MnC4N3O3 in P63cm, hexagonal
functional: ML-r2SCAN
electron band mass: 13 m0

ScLa3K4S8 in P-1, triclinic
functional: ML-r²SCAN+rVV10
electron band mass: 1.0 m0

CrBr3·6H2O in C2/c, monoclinic
functional: ML-r²SCAN+U+rVV10
electron band mass: 14 m0

Ba3O2(O2) in Pnnm
functional: ML-r2SCAN
electron band mass: 0.9 m0

BeZnB14 in Imma, orthorhombic
functional: ML-r2SCAN
electron band mass: 0.5 m0

ordered Mg0.5Hg0.5S in R3m, rhombohedral
functional: ML-r2SCAN
electron band mass: 0.16 m0

Cr3TeI3Br4 in Cm, monoclinic
functional: ML-r²SCAN+U+rVV10
electron band mass: 2.0 m0

Cd2La2O5 in Pnma, orthorhombic
functional: ML-r2SCAN
electron band mass: 0.4 m0

Sb2NiNa3F12 in C2/m
functional: ML-r²SCAN+U
electron band mass: 8 m0

Nb2NaKO6 in P-421m, tetragonal
functional: ML-HSE06 with spin-orbit coupling where it matters, over all directions
electron band mass: 0.5 m0

NaGdCoWO6 in P21
functional: ML-r²SCAN+U
electron band mass: 10 m0

Ta3DyS6 in P6322, hexagonal
functional: ML-r2SCAN
electron band mass: 0.7 m0

InSiWO6 in P42nm, tetragonal
functional: ML-r²SCAN+U
electron band mass: 3 m0

TlCs2PoI9 in R-3, rhombohedral
functional: ML-r²SCAN+rVV10
electron band mass: 0.5 m0

LaSiO3 in P21212, orthorhombic
functional: ML-r2SCAN
electron band mass: 3 m0

Bi3V11Li2K2O24 in P213, cubic
functional: ML-r2SCAN
electron band mass: 16 m0

Sc3CsO5 in Cmcm, orthorhombic
functional: ML-r2SCAN
electron band mass: 1.3 m0

HfAc2S5 in Pnma, orthorhombic
functional: ML-r²SCAN+rVV10
electron band mass: 0.8 m0

Mn2NaI5 in R3m, rhombohedral
functional: ML-r²SCAN+rVV10
electron band mass: 2.1 m0

BiCuLa2O6 in P21/m, monoclinic
functional: ML-r2SCAN
electron band mass: 1.5 m0

ReK2F8 in Pnma, orthorhombic
functional: ML-r2SCAN
electron band mass: 24 m0

SnSr2Se3F2 in Pnma, orthorhombic
functional: ML-r2SCAN
electron band mass: 0.6 m0

CrGeSe3 in R-3, rhombohedral
functional: ML-r²SCAN+rVV10
electron band mass: 0.7 m0

Zn4CdSe4S in C2/m, monoclinic
functional: ML-r²SCAN+rVV10
electron band mass: 0.15 m0

VFeSO7 in P-1, triclinic
functional: ML-r²SCAN+U
electron band mass: 18 m0

Li8Mn6Si10O31 in P-1
functional: ML-r²SCAN+U
electron band mass: 7 m0

TeP4O12 in C2/c, monoclinic
functional: ML-r²SCAN+U
electron band mass: 3 m0

GdOCl in P4/nmm, tetragonal
functional: ML-r2SCAN
electron band mass: 3 m0

TlRb2CsSb4Te12 in C2, monoclinic
functional: ML-r2SCAN
electron band mass: 0.4 m0

SrTb2NiO5 in Immm
functional: ML-r²SCAN+U
electron band mass: 0.8 m0

BeLa2BaSe5 in P42/nmc, tetragonal
functional: ML-r2SCAN
electron band mass: 0.5 m0

Ag4K2SbSeBr7 in P21/c, monoclinic
functional: ML-r²SCAN+rVV10
electron band mass: 0.6 m0